Estimates from a network trained on simulations:

Formula	Space group	Case	Method	Remark	Result
copper indium vanadium sulfide (CuInV4S8)	I-4m2	Cu(i) center, in the growth that favours it most	ML-r2SCAN with HSE06 band edges	further charges may be stable	energy of defect formation with the Fermi level at the gap centre 0.77 eV
Al4SiO8	C2/m	V(O) center, in the growth that favours it most	ML-r2SCAN with HSE06 band edges	further charges may be stable	energy of defect formation with the Fermi level at the gap centre 2.13 eV
BaTiSi2O7	P4/mbm	P(Si) center, in the growth that favours it most	ML-r2SCAN with HSE06 band edges	further charges may be stable	energy of defect formation with the Fermi level at the gap centre -0.49 eV
Zn2SeS	P-4m2	Li on Zn's site, in the growth that favours it most	ML-r2SCAN with HSE06 band edges	further charges may be stable	energy of defect formation with the Fermi level at the gap centre -0.09 eV
BiAlSe3	Ama2	interstitial Al, in the growth that favours it most	ML-r2SCAN+rVV10 with HSE06 band edges	further charges may be stable	energy of defect formation with the Fermi level at the gap centre 1.28 eV
majindeite (Mg2Mo3O8)	-	Al(Mg) center, in the growth that favours it most	ML-r2SCAN with HSE06 band edges	further charges may be stable	energy of defect formation with the Fermi level at the gap centre -0.28 eV
Sb8Se3S9	P-1	Cu(i) center	an ML model of the study of a defect (r2SCAN+rVV10, against HSE06's band edges)	further charges may be stable	ΔEf of the defect at midgap under optimal growth conditions for its formation 0.35 eV
As2Se15	C2/c	As on Se's site	an ML model of the study of a defect (r2SCAN+rVV10, against HSE06's band edges)	further charges may be stable	ΔEf of the defect at midgap under optimal growth conditions for its formation 0.84 eV
Sc2GeSe4	Fd-3m	Br(Se) center	an ML model of the study of a defect (r2SCAN+rVV10, against HSE06's band edges)	further charges may be stable	ΔEf of the defect at midgap under optimal growth conditions for its formation 0.90 eV
Ba3Ga4O9	P-1	interstitial Be	an ML model of the study of a defect (r2SCAN, against HSE06's band edges, with one trapped carrier's self-interaction removed)	further charges may be stable	ΔEf of the defect at midgap under optimal growth conditions for its formation -0.10 eV
gallium aluminum nitride (GaAl3N4)	Pm	Bi(N) center	an ML model of the study of a defect (r2SCAN, against HSE06's band edges, with one trapped carrier's self-interaction removed)	further charges may be stable	ΔEf of the defect at midgap under optimal growth conditions for its formation 7.24 eV
Mg2NCl	I41/amd	S(Cl) center, in the growth that favours it most	ML-r2SCAN with HSE06 band edges	further charges may be stable	energy of defect formation with the Fermi level at the gap centre 0.74 eV
RbVH5CN8	P21/m	vanadium self-interstitial, in the growth that favours it most	ML-r2SCAN with HSE06 band edges	further charges may be stable	energy of defect formation with the Fermi level at the gap centre 3.38 eV
TeS2	P41212	Sb(Te) center	an ML model of the study of a defect (r2SCAN, against HSE06's band edges)	further charges may be stable	ΔEf of the defect at midgap under optimal growth conditions for its formation 0.46 eV
Li2MgBr4	Cmmm	Cu on Mg's site, in the growth that favours it most	ML-r2SCAN with HSE06 band edges	further charges may be stable	energy of defect formation with the Fermi level at the gap centre 0.73 eV
indium aluminum antimonide (In7AlSb8)	F-43m	F(i) center	an ML model of the study of a defect (r2SCAN+rVV10, against HSE06's band edges)	further charges may be stable	ΔEf of the defect at midgap under optimal growth conditions for its formation 1.50 eV
KAlAs2S5	P1	As vacancy, in the growth that favours it most	ML-r2SCAN+rVV10 with HSE06 band edges	further charges may be stable	energy of defect formation with the Fermi level at the gap centre 0.97 eV
AgIn2PSe2	I-4m2	Pm(Ag) center, in the growth that favours it most	ML-r2SCAN+rVV10 with HSE06 band edges	further charges may be stable	energy of defect formation with the Fermi level at the gap centre 1.35 eV
calcium yttrium oxide (CaY2O4)	Fd-3m	Li(Ca) center	an ML model of the study of a defect (r2SCAN, against HSE06's band edges, with one trapped carrier's self-interaction removed)	further charges may be stable	ΔEf of the defect at midgap under optimal growth conditions for its formation 0.57 eV
Li3SbO4	P2/c	H(i) center, in the growth that favours it most	ML-r2SCAN with HSE06 band edges	further charges may be stable	energy of defect formation with the Fermi level at the gap centre 0.36 eV
Ba3Bi2	P-3m1	Sn on Bi's site, in the growth that favours it most	ML-r2SCAN with HSE06 band edges	further charges may be stable	energy of defect formation with the Fermi level at the gap centre 0.36 eV
double perovskite Ca2MgWO6	-	Li(Mg) center, in the growth that favours it most	ML-r2SCAN with HSE06 band edges	further charges may be stable	energy of defect formation with the Fermi level at the gap centre 0.23 eV
rubidium platinum sulfide (RbPt2S3)	R-3m	P(S) center, in the growth that favours it most	ML-r2SCAN with HSE06 band edges	further charges may be stable	energy of defect formation with the Fermi level at the gap centre 1.29 eV